Machine-learning estimates, not calculations

ThS2(100) [Pnma] grown on GeTe(100) [Fm-3m] by ML-estimated r2SCAN+rVV10 -> ideal work of separation (W_sep) 0.4 J/m²
Rh(111) [Fm-3m] grown on NiMnSb(110) [F-43m] by ML-estimated r2SCAN+rVV10 -> ideal work of separation (W_sep) 3.8 J/m²
Au(110) [Fm-3m] grown on CuSe2(010) [Pnnm] by ML-estimated r2SCAN+rVV10 -> ideal work of separation (W_sep) 1.2 J/m²
P63/mmc Mg(0001) on P-421c Pd4Se(110) by ML-estimated r2SCAN+rVV10 -> ideal work of separation (W_sep) 3.4 J/m²
Nb5Te4(110) [I4/m] grown on PbS(100) [Fm-3m] by ML-estimated r2SCAN+rVV10 (remark: this method failed a lab check: work of separation) -> ideal work of separation (W_sep) 0.4 J/m²
I4/mcm Co2B(101) on P63/mmc ScTe(10-10) by ML-estimated r2SCAN+rVV10 -> ideal work of separation (W_sep) 1.7 J/m²
NbO(110) [Pm-3m] grown on Ru2B3(10-10) [P63/mmc] by ML-estimated r2SCAN+rVV10 -> ideal work of separation (W_sep) 3 J/m²
InSe(0001) [R3m] grown on HgF2(111) [Fm-3m] by ML-estimated r2SCAN+rVV10 -> ideal work of separation (W_sep) 0.5 J/m²